Estimated by a model fitted to DFT

Fm-3m PbF2(111) on C2/c Nb2O5(111); surrogate r2SCAN+rVV10; work of separation 1.1 J/m²
trigonal Sc<sub>2</sub>C(0001)/orthorhombic Ag<sub>3</sub>Sn(001); surrogate r2SCAN+rVV10; work of separation 2.6 J/m²
cubic NiAl(110)/hexagonal LaZn<sub>5</sub>(10-10); surrogate r2SCAN+rVV10; work of separation 2.3 J/m²
cubic PrMg<sub>2</sub>(111)/cubic Rb<sub>2</sub>O(111); surrogate r2SCAN+rVV10 (remark: this method failed a lab check: work of separation); work of separation 0.6 J/m²
Pnnm FeP2(001) on P63/mmc MoS2(0001); surrogate r2SCAN+rVV10; work of separation 0.9 J/m²
cubic YMg(100)/cubic LaSn<sub>3</sub>(100); surrogate r2SCAN+rVV10; work of separation 2.4 J/m²
monoclinic SrAl<sub>4</sub>O<sub>7</sub>(100)/monoclinic Al<sub>2</sub>O<sub>3</sub>(100); surrogate r2SCAN+rVV10; work of separation 0.8 J/m²
cubic Pb(111)/orthorhombic Ti<sub>2</sub>Se(010); surrogate r2SCAN+rVV10; work of separation 1.9 J/m²
tetragonal ThOS(001)/tetragonal SrS<sub>2</sub>(001); surrogate r2SCAN+rVV10; work of separation 0.5 J/m²
orthorhombic TiB(210)/cubic V(100); surrogate r2SCAN+rVV10; work of separation 4.2 J/m²
cubic Cu(111)/orthorhombic CaAg(001); surrogate r2SCAN+rVV10; work of separation 2.3 J/m²
orthorhombic HfSi<sub>2</sub>(001)/hexagonal ZrTe(10-11); surrogate r2SCAN+rVV10; work of separation 2.4 J/m²